These calculated values have been blurred a little, so none is exact

We ran approximate HSE06 hybrid DFT on a Ba-on-Hf substitution next to a Zr-on-Hf substitution in monoclinic hafnium(IV) oxide (P2₁/c, monoclinic) (remark: the host may rearrange around Ba_Hf–Zr_Hf(+1); a lower state of Ba_Hf–Zr_Hf(+1) may be missing; the host may rearrange around Ba_Hf(+1); a lower state of Ba_Hf(+1) may be missing) and found that its complex binding energy (Ba(Hf)⁺¹ + Zr(Hf)⁰ -> (Ba(Hf)–Zr(Hf))⁺¹, isolated defects minus complex) is 0.1 eV.